Surrogate-model predictions (not first-principles results)

We ran ML-r2SCAN on CaSn3Hf in I4mm, No. 107 and found that its reflectance (650 nm) is 59.3 %.